These calculated values have been blurred a little, so none is exact.

The unrelaxed work of separation that approximate r2SCAN+rVV10 assigns to monolayer BiOBr on NiSi2(110) is about 0.4 J/m².
Within approximate DFT (r2SCAN), the transition level above valence band (-3/-4) for an Al–Ta defect pair (AlHf–TaHf) in HfO2 (hafnia) (Pca2_1, No. 29) (remark: some electrons of Al_Hf–Ta_Hf(-3) may be the host's own; some electrons of Al_Hf–Ta_Hf(-4) may be the host's own; Al_Hf–Ta_Hf(-4) may not be converged) comes to about 4.50 eV.
Note that the approximate hybrid DFT (HSE06) conduction band offset (Si0.5Ge0.5 less Si) for the interface between the Si0.5Ge0.5 film and the Si(001) substrate (remark: the alloy is an ordered stand-in) is 0.21 eV.
What does approximate hybrid DFT (HSE06) give for the metastable transition level above valence band (-2/-3) of a Mg–vacancy defect pair (MgIn–VIn) in bixbyite indium(III) oxide? 2.0 eV.
For diffusion of interstitial Sb in zircon-type ZrSiO4 (I4_1/amd, No. 141, charge state -1), the upper bound on the migration barrier (in all three dimensions) expected from approximate DFT (r2SCAN) is 0.92 eV.
The predicted segregation energy (from the interior of Ge) for an interfacial Sb_Ge or Sb_Si defect in the Ge/Si(001) heterostructure (impurity sheet density 1.69×10¹⁴ cm⁻²), using approximate DFT (r2SCAN), is -0.15 eV.
